Output of a DFT surrogate

Task: estimate the ML-r2SCAN result for the Na₂KPO₄(100) surface (space group P2₁/c, #14) (from the bulk band edges).
Answer: ionization potential 4.8 eV

Q: What does ML-HSE06 give for the orthorhombic perovskite InPrO₃(111) surface (from the bulk band edges) (remark: 4f levels left out)?
A: The ionization potential is 6.8 eV.

Q: What does ML-r2SCAN+U give for the SrFe₂P₄O₁₄(001) surface (space group P1̄, #2) (from the bulk band edges)?
A: The ionization potential is 8.0 eV.

Q: What does ML-HSE06 give for the PdMnS₄(101) surface (space group C2/m, #12) (from the bulk band edges)?
A: The ionization potential is 6.1 eV.